Estimated by a model fitted to DFT

According to ML-estimated HSE06, Be on Mo's site next to Ta on Mo's site in molybdenite (MoS2) (P63/mmc) has a binding energy of the pair in charge state 0 of 0.46 eV.